README: all listed values are machine-learned estimates of what the stated method would give and should not be cited as calculations or measurements. Some random noise has been added.

The ML-r2SCAN number for the segregation energy (dopant energy at the best interface site minus that inside the semiconductor) of substitutional Si on the Ge site at the plane of contact between YB2 and Ge(001) (remark: an idealized interface) is 0.2 eV.
We report the ML-r2SCAN segregation energy (negative when the best interface site is more stable than a site inside the semiconductor) for the Al_Si substitutional defect at the buried interface of amorphous Y0.8Sr0.2O1.4-covered Si(001) (remark: an idealized interface; a learned potential made the glass) as -1.4 eV.
Here the interface segregation energy (lowest-energy interface site minus semiconductor bulk site) for a single Zr interstitial at the interface of ScSn2 (relaxed from COD 2003934) on Si(110) (remark: an idealized interface) is given by ML-r2SCAN as -2.0 eV.
The value we adopt for the ML-r2SCAN solute segregation energy (energy with the dopant at its preferred interface site less that with it in the semiconductor) of Ge at a site normally held by Si at the buried interface of Li-covered Si(001) (remark: an idealized interface) is about -0.36 eV.
For the Ta_i defect at the junction of amorphous Y2O3 and Si(001) (remark: an idealized interface; a learned potential made the glass), we find the ML-r2SCAN segregation energy (energy change on moving the dopant from inside the semiconductor to its most stable interface site) to be 0.0 eV.
The value we adopt for the ML-r2SCAN energy of segregation (dopant at the optimal interface site minus dopant in the semiconductor) of one Au atom in an interstitial position at the plane of contact between ScGe (CrB type) and SiGe(001) (remark: an idealized interface) is about -1.5 eV.
In this work, the segregation energy (minimum dopant energy over interface sites minus its energy within the semiconductor) for one Na atom in an interstitial position at the VRh3/Ge(001) interface (remark: an idealized interface) at the ML-r2SCAN level is -1.65 eV.
The interface segregation energy (lowest-energy interface site minus semiconductor bulk site) for the Ag interstitial where Nb3In (relaxed from COD 1538629) meets Si(111) (remark: an idealized interface), according to ML-r2SCAN, is about -2.09 eV.
The ML-r2SCAN data give the segregation energy per dopant atom for the Cr_i defect at the interface of Si(111) with an overlayer of Au3Zn (remark: an idealized interface) as -1.0 eV.
[ML-r2SCAN] The segregation energy per dopant atom for Hf at an interstitial site placed at the CuS2 (relaxed from COD 9000742)-on-Si(001) interface (remark: an idealized interface) is about -4.2 eV.
ML-r2SCAN segregation energy (final minus initial energy as the dopant leaves the semiconductor interior for the best interface site) for one Zn atom in an interstitial position at the interface of Zn (hcp) on Ge(001) (remark: an idealized interface): -2.2 eV.
We consider ScPt3 on Si(111) with the Al_i defect at the interface (remark: an idealized interface), for which the ML-r2SCAN segregation energy (dopant energy at the best interface site minus that inside the semiconductor) is -3.29 eV.
